Surrogate-model predictions

formula; functional; remark; work of separation [J/m²]
film of Ag(111) on Ni₂B(101) (CuAl2 type); ML-r²SCAN+rVV10; this method has passed no lab check, and failed one on pairs that react; 2.82
cubic BaSnO₃(110) covered by monoclinic SrBiO₃(010); ML-r²SCAN+rVV10; -; 2.46
C2/m Ta2Te3(20-1) on Im-3m Mo(110); ML-r²SCAN+rVV10; -; 1.65
rhombohedral SnSb₂Te₄(0001) covered by tetragonal Cu₂CdSnTe₄(101); ML-r²SCAN+rVV10; -; 0.27
Cmcm ZrSi2(010) on I4/mcm Zr2Si(101); ML-r²SCAN+rVV10; -; 3.63
R-3m Ti5Al2C3(0001) on I-42d MgGeP2(110); ML-r²SCAN+rVV10; this method failed a lab check: work of separation; 3.22
Fm-3m Ag(100) on Cmcm NiB(110); ML-r²SCAN+rVV10; -; 2.5
hexagonal WC(112̄0) covered by hexagonal Dy(101̄0); ML-r²SCAN+rVV10; -; 3.73
P63/mmc TiSe(10-10) on Fm-3m MgO(100); ML-r²SCAN+rVV10; this method failed a lab check: work of separation; 0.31
cubic CdF₂(110) covered by tetragonal HfSiS(001); ML-r²SCAN+rVV10; this method failed a lab check: work of separation; 0.78
Pmmn Cu3Al(100) on Pbcn V2C(111); ML-r²SCAN+rVV10; -; 3.39
C2/m Nb2Se(001) on P4/nmm Ta2Se(001); ML-r²SCAN+rVV10; -; 0.7
P-62m SrP(10-10) on Fm-3m AgBr(110); ML-r²SCAN+rVV10; -; 1.28
P-3m1 NiTe2(0001) on Cmcm Hf3AlN(001); ML-r²SCAN+rVV10; -; 2.09
cubic TbHg(111) covered by hexagonal Ru(0001); ML-r²SCAN+rVV10; -; 3.42
hexagonal Sc₂O₂S(0001) covered by rhombohedral La₂GeI₂(0001); ML-r²SCAN+rVV10; -; 0.2
cubic CoCr₂O₄(110) covered by hexagonal YSi₂(101̄0); ML-r²SCAN+rVV10; this method failed a lab check: work of separation; 1.59
film of Cu(001) on BaF₂(110) (fluorite type); ML-r²SCAN+rVV10; this method failed a lab check: a work of adhesion's change between two substrates; 0.44
Pnnm PtGe2(110) on Pm-3m NdCd(111); ML-r²SCAN+rVV10; -; 2.58
cubic ScN(100) covered by tetragonal Mn₂Au(103); ML-r²SCAN+rVV10; this method failed a lab check: work of separation; 1.62
cubic TmAu(110) covered by cubic HfMo₂(110); ML-r²SCAN+rVV10; -; 3.21
tetragonal Cu₂ZnGeTe₄(001) covered by cubic AlP(100); ML-r²SCAN+rVV10; -; 1.33
hexagonal LiPd(0001) covered by orthorhombic SrSn(010); ML-r²SCAN+rVV10; -; 1.74
tetragonal Cu₂CdGeTe₄(110) covered by tetragonal NbPd₃(101); ML-r²SCAN+rVV10; this method failed a lab check: work of separation; 3.11
rhombohedral La₄Ti₃O₁₂(0001) covered by tetragonal CoPt(100); ML-r²SCAN+rVV10; this method failed a lab check: work of separation; 1.39
Pnma HfSi(110) on Pnma SrRuO3(010); ML-r²SCAN+rVV10; -; 3.45
cubic PrHg(100) covered by cubic Ni(110); ML-r²SCAN+rVV10; -; 3.72
cubic LuNiSb(100) covered by cubic ScSe(100); ML-r²SCAN+rVV10; this method failed a lab check: work of separation; 1.25
trigonal Ni₂In₃(0001) covered by orthorhombic V₂C(010); ML-r²SCAN+rVV10; -; 2.6
Cmcm LaRh(010) on Fm-3m AcH2(110); ML-r²SCAN+rVV10; -; 1.4
rhombohedral BaTiO₃(112̄0) covered by hexagonal MoS₂(0001); ML-r²SCAN+rVV10; -; 0.39
film of La(111) on Ta-ended TaN(101̄1) (tungsten carbide structure); ML-r²SCAN+rVV10; this method has passed no lab check, and failed one on pairs that react; 2.95